# Neural-network predictions for materials that may not exist (not calculations)

[ML-r2SCAN+rVV10 with HSE06 band edges] Ir(001)/KBr(001) interface: electron injection barrier = 2.58 eV
[ML-r2SCAN+rVV10 with HSE06 band edges] La(111) on BiOCl(001) (matlockite structure): electron injection barrier = 0.00 eV
[ML-r2SCAN+rVV10 with HSE06 band edges] Cu(001) on SiO2(111) (α-cristobalite structure): electron injection barrier = 4.51 eV
[ML-r2SCAN+rVV10 with HSE06 band edges] Sc(0001)/ZnTiO3(10−14) interface: electron injection barrier = 0.81 eV
[ML-r2SCAN+rVV10 with HSE06 band edges] TiN(001) on YAlO3(100) (orthorhombic perovskite structure): electron injection barrier = 2.50 eV
[ML-r2SCAN+rVV10 with HSE06 band edges] Os(0001)/ZnF2(110) interface: electron injection barrier = 1.96 eV
[ML-r2SCAN+rVV10 with HSE06 band edges] Au(111)/CaF2(111) interface: electron injection barrier = 4.79 eV
[ML-r2SCAN+rVV10 with HSE06 band edges] Cd(0001) on LaGaO3(100) (orthorhombic perovskite structure): electron injection barrier = 1.68 eV
[ML-r2SCAN+rVV10 with HSE06 band edges] Re(0001)/polar orthorhombic hafnia-structured HfO2(100) interface: electron injection barrier = 2.09 eV
[ML-r2SCAN+rVV10 with HSE06 band edges] Cu(111)/CaZrO3(001) interface: electron injection barrier = 1.91 eV
[ML-r2SCAN+rVV10 with HSE06 band edges] Zr(0001) on YVO4(110) (zircon structure): electron injection barrier = 0.36 eV
[ML-r2SCAN+rVV10 with HSE06 band edges] CuAu(101)/ZnTiO3(0001) interface: electron injection barrier = 2.28 eV
[ML-r2SCAN+rVV10 with HSE06 band edges] Pd(111) on SnO2(110) (rutile structure): electron injection barrier = 0.22 eV
[ML-r2SCAN+rVV10 with HSE06 band edges] Ni(111)/TiO2-terminated BaTiO3(001) interface: electron injection barrier = 0.14 eV
[ML-r2SCAN+rVV10 with HSE06 band edges] Co(0001)/MgO(001) interface: electron injection barrier = 3.61 eV
[ML-r2SCAN+rVV10 with HSE06 band edges] TiAl(101)/ThO2(110) interface: electron injection barrier = 2.01 eV
[ML-r2SCAN+rVV10 with HSE06 band edges] Cu(001)/SrO(001) interface: electron injection barrier = 2.20 eV
[ML-r2SCAN+rVV10 with HSE06 band edges] Tl(0001)/Li3PO4(010) interface: electron injection barrier = 4.08 eV
[ML-r2SCAN+rVV10 with HSE06 band edges] Ni(111)/KCl(001) interface: electron injection barrier = 2.65 eV
[ML-r2SCAN+rVV10 with HSE06 band edges] Cr(110) on Li2O(110) (antifluorite structure): electron injection barrier = 2.85 eV
[ML-r2SCAN+rVV10 with HSE06 band edges] Al(111) on MgCO3(10−14) (calcite structure): electron injection barrier = 2.08 eV
[ML-r2SCAN+rVV10 with HSE06 band edges] Pd(001)/NaF(001) interface: electron injection barrier = 4.47 eV
[ML-r2SCAN+rVV10 with HSE06 band edges] Sb(0001) on BaSO4(100) (baryte structure): electron injection barrier = 3.53 eV
[ML-r2SCAN+rVV10 with HSE06 band edges] Pb(001)/BeAl2O4(100) interface: electron injection barrier = 4.98 eV